ML-r²SCAN predicts that monoclinic Tl6WO6(112) [C2/m, monoclinic] (from the bulk band edges) has an ionization potential of 4.89 eV.
ML-r²SCAN predicts that orthorhombic MnSc2Se2S2(112) [Imma, orthorhombic] (from the bulk band edges) has an ionization potential of 5.49 eV.
ML-HSE06 gives triclinic FeV2O6(011) [P-1, triclinic] (from the bulk band edges) an ionization potential of 7.53 eV.
ML-r²SCAN predicts that trigonal Lu3Hf4Pa4BiO24(10-10) [P-31c, trigonal] (from the bulk band edges) has an ionization potential of 5.94 eV.
ML-HSE06 gives the (110) surface of Sr2Ni3O8 [C2/m] (from the bulk band edges) an ionization potential of 5.54 eV.
ML-r²SCAN gives monoclinic CsCr5S8(010) [C2/m, monoclinic] (from the bulk band edges) an ionization potential of 5.34 eV.
ML-HSE06 predicts that orthorhombic BaMgV2O7(100) [Pnma, orthorhombic] (from the bulk band edges) has an ionization potential of 7.91 eV.
ML-HSE06 gives tetragonal Th2Au2GaSb(101) [I-42d, tetragonal] (from the bulk band edges) an ionization potential of 4.07 eV.